ML estimates.

Calculations on PtSrSO6 in Cc with ML-r2SCAN yield an amorphous limit of the lattice thermal conductivity of 1.06 W/(m K). With ML-r2SCAN, we obtain for GaTiY in Pnma (remark: probably metallic, and in good metals electrons carry most of the heat) an amorphous limit of the lattice thermal conductivity of 0.785 W/(m K). Calculations on ZnCu4Rh in F-43m with ML-r2SCAN (remark: probably metallic, and in good metals electrons carry most of the heat) yield an amorphous limit of the lattice thermal conductivity of 1.08 W/(m K). Calculations on Cs6Gd5Ga3Au8 in I4/mcm with ML-r2SCAN (remark: probably metallic, and in good metals electrons carry most of the heat) yield an amorphous limit of the lattice thermal conductivity of 0.243 W/(m K). With ML-r2SCAN, we obtain for Au4NiPd4 in I4/mmm (remark: probably metallic, and in good metals electrons carry most of the heat) an amorphous limit of the lattice thermal conductivity of 0.653 W/(m K). With ML-r²SCAN+rVV10, we obtain for RhRuSr2Si2 in P-4m2 (remark: probably metallic, and in good metals electrons carry most of the heat) an amorphous limit of the lattice thermal conductivity of 0.623 W/(m K). Calculations on ordered Na0.5Li0.5C6 in Immm with ML-r2SCAN (remark: probably metallic, and in good metals electrons carry most of the heat) yield an amorphous limit of the lattice thermal conductivity of 2.83 W/(m K). Calculations on Al4CdSb4S in P-6 with ML-r2SCAN yield an amorphous limit of the lattice thermal conductivity of 0.577 W/(m K). With ML-r2SCAN, we obtain for LaBS3 in Pna21 an amorphous limit of the lattice thermal conductivity of 0.705 W/(m K). With ML-r²SCAN+rVV10, we obtain for Cs3AsSe3 in P213 an amorphous limit of the lattice thermal conductivity of 0.216 W/(m K). With ML-r2SCAN, we obtain for InV2Ta in P4/mmm (remark: probably metallic, and in good metals electrons carry most of the heat) an amorphous limit of the lattice thermal conductivity of 0.90 W/(m K). Calculations on CeSCl in Pnma with ML-r²SCAN+rVV10 yield an amorphous limit of the lattice thermal conductivity of 0.651 W/(m K). Calculations on Mo3As2 in R-3c with ML-r2SCAN (remark: probably metallic, and in good metals electrons carry most of the heat) yield an amorphous limit of the lattice thermal conductivity of 1.01 W/(m K). Calculations on Cu2Fe2ZrScC in P1 with ML-r2SCAN (remark: probably metallic, and in good metals electrons carry most of the heat) yield an amorphous limit of the lattice thermal conductivity of 1.15 W/(m K). With ML-r2SCAN, we obtain for Pt7Mo5Co28Ga39 in P4/mmm (remark: probably metallic, and in good metals electrons carry most of the heat) an amorphous limit of the lattice thermal conductivity of 1.10 W/(m K). With ML-r2SCAN, we obtain for RuGe2 in C2/m (remark: probably metallic, and in good metals electrons carry most of the heat) an amorphous limit of the lattice thermal conductivity of 1.13 W/(m K). With ML-r2SCAN, we obtain for Ni2Tb2Li in P4/mbm (remark: probably metallic, and in good metals electrons carry most of the heat) an amorphous limit of the lattice thermal conductivity of 0.520 W/(m K). With ML-r2SCAN, we obtain for Al2Ni3 in R-3m (remark: probably metallic, and in good metals electrons carry most of the heat) an amorphous limit of the lattice thermal conductivity of 1.41 W/(m K). Calculations on SmLa2S in Cmcm with ML-r²SCAN+rVV10 (remark: probably metallic, and in good metals electrons carry most of the heat) yield an amorphous limit of the lattice thermal conductivity of 0.454 W/(m K). Calculations on ReMoB4 in P-6m2 with ML-r2SCAN (remark: probably metallic, and in good metals electrons carry most of the heat) yield an amorphous limit of the lattice thermal conductivity of 2.31 W/(m K). Calculations on SrPtBi2 in Cmmm with ML-r²SCAN+rVV10 (remark: probably metallic, and in good metals electrons carry most of the heat) yield an amorphous limit of the lattice thermal conductivity of 0.329 W/(m K). Calculations on GaNi4GePt7 in Amm2 with ML-r2SCAN (remark: probably metallic, and in good metals electrons carry most of the heat) yield an amorphous limit of the lattice thermal conductivity of 0.83 W/(m K). Calculations on Sc2ReBPt2S2 in Pnma with ML-r2SCAN (remark: probably metallic, and in good metals electrons carry most of the heat) yield an amorphous limit of the lattice thermal conductivity of 0.89 W/(m K). Calculations on La2ScRh4Ge3 in P-4m2 with ML-r2SCAN (remark: probably metallic, and in good metals electrons carry most of the heat) yield an amorphous limit of the lattice thermal conductivity of 0.717 W/(m K).